## Zn$_2$(CN$_2$)S (space group P-4m2)
ML-HSE results
estimated band gap: 3.64 eV

## Y$_2$Ir$_2$TeO$_{10}$ (space group R-3m), (01-15) slab
ML-r²SCAN results
γ$_{surf}$: 1.22 J/m²

## Zn11Sn3Ge4Sb2Te10 (space group P3m1), (01-14) surface
ML-r²SCAN+rVV10 results
γ$_{surf}$: 0.57 J/m²

## In$_x$Ga$_{1-x}$As (x = 0.9375)/MgSe$_{1-x}$Te$_x$ (x = 0.375) heterostructure, pseudomorphic on GaAs(001)
ML-HSE06 + SOC results
remark: this method failed a lab check
CBM of MgSe$_{0.625}$Te$_{0.375}$ relative to In$_{0.9375}$Ga$_{0.0625}$As: 0.99 eV

## La$_3$In on indium arsenide (001)
ML-r²SCAN results
γ$_{int}$: -2.37 J/m²

## Ta3VMo (space group C2/m)
ML-HSE results
estimated band gap: 0.00 eV

## a-In$_{0.42}$Sn$_{0.42}$Zn$_{0.16}$O$_{1.63}$
ML-r²SCAN+rVV10 results
remark: a learned potential made the glass
per-atom formation energy: -1.74 eV atom⁻¹

## YBi3Te6 (space group P21/m)
ML-r²SCAN and r²SCAN+rVV10 results
static dielectric constant κ: 35.4

## lutetium on gallium antimonide (110)
ML-r²SCAN results
γ$_{int}$: -2.16 J/m²

## tantalum diboride (10-11) on top of hexagonal gallium nitride (10-10)
ML-r²SCAN+rVV10 results
remark: this method failed a lab check
W$_{sep}$: 2.01 J/m²

## amorphous Sn23Ta73Se4
ML-r²SCAN with HSE06's shift results
remark: a learned potential made the glass; this method failed a lab check
estimated optical gap E$_{opt}$ from Tauc extrapolation: 2.53 eV

## magnesium tantalate (100) on top of tin disulfide (0001)
ML-r²SCAN+rVV10 results
remark: this method failed a lab check
W$_{sep}$: 0.21 J/m²

## Ba$_5$Li$_2$Mg$_6$Ga$_2$As$_{10}$ (space group P1), native As interstitial (As$_\text{i}$), under the most favorable growth conditions for the defect
ML-r²SCAN+rVV10 with HSE06 band edges results
remark: further charges may be stable
midgap formation energy: 1.62 eV

## Ag2GaAlTe4 (space group I-4), V on Ga's site, in the growth that favours it most
ML-r²SCAN+rVV10 with HSE06 band edges results
remark: further charges may be stable
midgap formation energy: 0.75 eV

## Sr2Ta2O7 (space group Ima2)
ML-r²SCAN results
bulk elastic modulus: 143 GPa

## Ccce AuSn4(110) on F-43m CuI(110)
ML-r²SCAN+rVV10 with HSE06 band edges results
remark: this method failed a lab check
Schottky barrier height for electrons: 1.85 eV